Estimates, from a fitted model

For each compound: ML-estimated band gap [eV]; ML-estimated formation enthalpy per atom [eV/atom]; ML-estimated Debye temperature Θ_D [kelvins]
Mn₂S₃O₈ (C2/c), 4.6 -1.62 340
Cd₀.₁₈GeZn₀.₈₂As₂ (I4̄2d), 1.0 -0.20 300
bismuth lanthanum bromide (Bi₀.₉₉La₀.₀₁Br), 0.32 -0.53 100
potassium thallium lithium telluride (K₄Tl₀.₂Li₃.₈Te₁₉), 0.9 -0.51 150
AlAs₀.₈₃Sb₀.₁₇, 1.8 -0.53 370
Cd₂.₁₅In₀.₉₃Cu₀.₉₁₁₄Ag₀.₀₁₈₆Se₄, 1.1 -0.60 200
lithium rubidium fluoride (Li₀.₉₅Rb₀.₀₅F), 12.4 -3.20 620
Cs2NbTl2S4, 2.4 -1.05 130
lutetium palladium gallium sulfide (Lu₄.₅Pd₀.₅GaS₉), 2.0 -1.90 270
Tb3Cd0.35Mg0.15SiS7, 2.7 -1.83 300
Ag2Ga2GeS6, 2.7 -0.62 250
barium magnesium tantalum selenide (Ba₃MgTa₂Se₉), 1.2 -1.55 200
YNb(PbO₃)₂, 3.1 -2.48 320
GdSeF, 2.5 -3.13 290
magnesium tin oxide (Mg₀.₇₄Sn₀.₂₆O), 3.5 -2.57 530
Hg₄N₂Cl₃, 2.2 -0.22 140